Crystal  Symmetry  System  Method  Remark  Result
Li9NS3  Pm-3m  at 300 K  ML-r2SCAN  -  lattice thermal conductivity 3.7 W/(m K)
Au<sub>5</sub>CaSc<sub>6</sub>  Cmmm  -  ML-r2SCAN  -  wavelength (dip in reflectance) 455 nm
AgCrHfSe4  Imma  -  ML-r2SCAN  -  vibrational free energy (298 K) -37 meV/atom
Co<sub>14</sub>Ga<sub>7</sub>V<sub>9</sub>MgO<sub>48</sub>  R3  -  ML-r2SCAN+U  -  magnetic moment 0.028 μB per atom
GdIn(PO4)2  I-4m2, No. 119  -  ML-r2SCAN  -  largest shear d 3.32 pC/N
NbSr<sub>3</sub>P<sub>3</sub>O  Cc  -  ML-r2SCAN+rVV10  -  elastic constant (C44) 24.5 GPa
HfV6Co4  R-3m  -  ML-r2SCAN  probably metallic, and in good metals electrons carry most of the heat  minimum lattice thermal conductivity 1.19 W/(m K)
Pnma Sr3GeO(010) on I41/a BaWO4(101)  -  -  ML-r2SCAN+rVV10  -  interface dipole 1.28 eV